Surrogate-model predictions

Formula; Method; Remark; Ideal work of separation [J/m²]
NiAl(110) on Pd2Si(10−11) (Fe2P structure); ML-estimated r²SCAN+rVV10; this method has passed no lab check, and failed one on pairs that react; 2.95
P4/mmm NbIr(101) on R-3m Sb2Te2Se(0001); ML-estimated r²SCAN+rVV10; this method failed a lab check: work of separation; 1.26
Pm-3m PbTiO3(100) on P63/mmc CuScO2(11-20); ML-estimated r²SCAN+rVV10; -; 1.49
monoclinic TaAs2(20-1) grown on tetragonal K2PtCl4(001); ML-estimated r²SCAN+rVV10; this method failed a lab check: work of separation; 0.23
tetragonal Ni3P(110) grown on tetragonal CoSn2(100); ML-estimated r²SCAN+rVV10; -; 1.81
P-3m1 Sb2Te(0001) on Pnma LaFeO3(100); ML-estimated r²SCAN+rVV10; this method failed a lab check: work of separation; 0.44
W(110) (Im-3m) grown on cubic YbHg(110); ML-estimated r²SCAN+rVV10; -; 2.95
Cmcm YGe(010) on P63/m Si3N4(10-10); ML-estimated r²SCAN+rVV10; this method failed a lab check: work of separation; 2.48
monoclinic Ni3Sn4(001) grown on rhombohedral TlBiS2(0001); ML-estimated r²SCAN+rVV10; this method failed a lab check: work of separation; 0.54
cubic Mo3Ge(100) grown on tetragonal ZrH2(101); ML-estimated r²SCAN+rVV10; -; 2.73
monoclinic Nb6C5(11-1) grown on cubic La2Zr2O7(110); ML-estimated r²SCAN+rVV10; this method failed a lab check: work of separation; 1.3
tetragonal IrO2(101) grown on hexagonal MoP(10-10); ML-estimated r²SCAN+rVV10; -; 2.7
cubic RuAl(110) grown on cubic CsF(100); ML-estimated r²SCAN+rVV10; this method failed a lab check: work of separation; 0.48
CuPd(110) on an YAlO3(001) substrate; ML-estimated r²SCAN+rVV10; this method failed a lab check: a work of adhesion's change between two substrates; 1.47
Pm-3m TbHg(111) on Pm-3m PrB6(111); ML-estimated r²SCAN+rVV10; -; 2.23
Pm-3m Cu3Au(110) on Fd-3m MgSc2S4(110); ML-estimated r²SCAN+rVV10; this method failed a lab check: work of separation; 1.31
CoAl(110) on a Sn-terminated SrSnO3(010) substrate; ML-estimated r²SCAN+rVV10; this method failed a lab check: a work of adhesion's change between two substrates; 2.13
hexagonal WC(10-10) grown on trigonal SrZn2P2(0001); ML-estimated r²SCAN+rVV10; this method failed a lab check: work of separation; 1.35
hexagonal Ti3Al(20-21) grown on cubic BaZrO3(110); ML-estimated r²SCAN+rVV10; this method failed a lab check: work of separation; 2.11
F-43m GaAs(100) on I-4 Cu2ZnSnSe4(001); ML-estimated r²SCAN+rVV10; -; 2.15
tetragonal AlGaAs2(112) [zincblende (110)] grown on hexagonal GaN(11-20); ML-estimated r²SCAN+rVV10; -; 1.34
Ibam V6Si5(010) on P63/mmc Re(0001); ML-estimated r²SCAN+rVV10; -; 4.94
P-3m1 Sb2Te(0001) on P6/mmm ScB2(0001); ML-estimated r²SCAN+rVV10; -; 1.87
cubic BP(110) grown on cubic PbSe(100); ML-estimated r²SCAN+rVV10; -; 0.52